Calculated results with some random noise added

crystal, symmetry, system, functional, result
HfO2, -, "S on the O site paired with a O vacancy with charge +2, monoclinic", approximate r2SCAN, hopping barrier for long-range diffusion (within the (1 0 0) plane) 2.52 eV
wurtzite GaN, P63mc, Sn at a site normally held by Ga as a nearest neighbour of the O_N substitutional defect, approximate HSE06, binding energy (positive if they attract) (O_N(+1) + Sn_Ga(+1) + 2 e⁻ → O_N–Sn_Ga(0)) 0.88 eV